{"compound": "CuAu-I-type MnPt(001) deposited on cubic InSb(111)A", "method": "ML-r2SCAN+rVV10 with HSE06 band edges", "remark": "this method failed a lab check", "electron injection barrier [eV]": -0.10}
{"compound": "cubic Ir(110) deposited on scheelite ZrGeO₄(001)", "method": "ML-r2SCAN+rVV10 with HSE06 band edges", "remark": "this method failed a lab check", "electron injection barrier [eV]": 1.89}
{"compound": "body-centered cubic Ta(100) deposited on orthorhombic SrSnO₃(001)", "method": "ML-r2SCAN+rVV10 with HSE06 band edges", "remark": "this method failed a lab check", "electron injection barrier [eV]": -0.15}
{"compound": "Pm-3m NbIr3(111) on Cmc21 Cs2S3(010), fit 4", "method": "ML-r2SCAN+rVV10 with HSE06 band edges", "remark": "this method failed a lab check", "electron injection barrier [eV]": 1.16}
{"compound": "B32 LiGa(111) deposited on tetragonal SnO₂(100)", "method": "ML-r2SCAN+rVV10 with HSE06 band edges", "remark": "this method failed a lab check", "electron injection barrier [eV]": -0.45}
{"compound": "hexagonal Co(0001) deposited on hexagonal Si₃N₄(0001)", "method": "ML-r2SCAN+rVV10 with HSE06 band edges", "remark": "this method failed a lab check", "electron injection barrier [eV]": 4.17}
{"compound": "trigonal Ta₂C(011̄1) deposited on rhombohedral GaBO₃(101̄4)", "method": "ML-r2SCAN+rVV10 with HSE06 band edges", "remark": "this method failed a lab check", "electron injection barrier [eV]": 1.76}
{"compound": "hexagonal Ti₂AlC(0001) deposited on cubic ZnS(110)", "method": "ML-r2SCAN+rVV10 with HSE06 band edges", "remark": "this method failed a lab check", "electron injection barrier [eV]": 0.74}
{"compound": "P42/mnm IrO2(100) on I-42m Cu2CdSiTe4(001)", "method": "ML-r2SCAN+rVV10 with HSE06 band edges", "remark": "this method failed a lab check", "electron injection barrier [eV]": 0.81}
{"compound": "Fm-3m Pt(100) on F-43m InSb(110)", "method": "ML-r2SCAN+rVV10 with HSE06 band edges", "remark": "this method failed a lab check", "electron injection barrier [eV]": -0.23}
{"compound": "R-3m LiPb(11-20) on F-43m SiC(110)", "method": "ML-r2SCAN+rVV10 with HSE06 band edges", "remark": "this method failed a lab check", "electron injection barrier [eV]": 0.60}
{"compound": "P63/mmc Os(10-10) on I4mm Pb2ZrTiO6(110) [perovskite (100)]", "method": "ML-r2SCAN+rVV10 with HSE06 band edges", "remark": "this method failed a lab check", "electron injection barrier [eV]": 1.23}
{"compound": "Fm-3m NbN(100) on Fm-3m SrTe(100)", "method": "ML-r2SCAN+rVV10 with HSE06 band edges", "remark": "this method failed a lab check", "electron injection barrier [eV]": 0.38}
{"compound": "cubic Ir(100) deposited on tetragonal MnO₂(110)", "method": "ML-r2SCAN+rVV10 with HSE06 band edges", "remark": "this method failed a lab check", "electron injection barrier [eV]": 0.22}
{"compound": "cubic ZrN(100) deposited on B1 LiF(100)", "method": "ML-r2SCAN+rVV10 with HSE06 band edges", "remark": "this method failed a lab check", "electron injection barrier [eV]": 4.12}
{"compound": "cubic ScPt(110) deposited on orthorhombic ScAlO₃(100)", "method": "ML-r2SCAN+rVV10 with HSE06 band edges", "remark": "this method failed a lab check", "electron injection barrier [eV]": 2.15}
{"compound": "P6/mmm HfB2(10-11) on Pnnm RuSb2(101)", "method": "ML-r2SCAN+rVV10 with HSE06 band edges", "remark": "this method failed a lab check", "electron injection barrier [eV]": 0.28}
{"compound": "cubic LaPt₂(111) deposited on orthorhombic Zn₂SnO₄(101) [spinel (111)]", "method": "ML-r2SCAN+rVV10 with HSE06 band edges", "remark": "this method failed a lab check", "electron injection barrier [eV]": -0.34}
{"compound": "body-centered cubic Na(111) deposited on tetragonal NaMgAs(101)", "method": "ML-r2SCAN+rVV10 with HSE06 band edges", "remark": "this method failed a lab check", "electron injection barrier [eV]": 0.32}
{"compound": "tetragonal Ni₃P(101) deposited on cubic AgBr(100), lattice match 3", "method": "ML-r2SCAN+rVV10 with HSE06 band edges", "remark": "this method failed a lab check", "electron injection barrier [eV]": 0.96}
{"compound": "P63/mmc Pr(0001) on P63/mmc GaSe(0001)", "method": "ML-r2SCAN+rVV10 with HSE06 band edges", "remark": "this method failed a lab check; 4f levels left out", "electron injection barrier [eV]": 1.09}
{"compound": "orthorhombic Nb₃B₄(011) deposited on tetragonal Ca₄As₂O(001)", "method": "ML-r2SCAN+rVV10 with HSE06 band edges", "remark": "this method failed a lab check", "electron injection barrier [eV]": 0.42}
{"compound": "cubic LaNi₂(110) deposited on orthorhombic GeS(100)", "method": "ML-r2SCAN+rVV10 with HSE06 band edges", "remark": "this method failed a lab check", "electron injection barrier [eV]": 0.62}
{"compound": "orthorhombic PtGe₂(010) deposited on cubic RbH(100)", "method": "ML-r2SCAN+rVV10 with HSE06 band edges", "remark": "this method failed a lab check", "electron injection barrier [eV]": 1.35}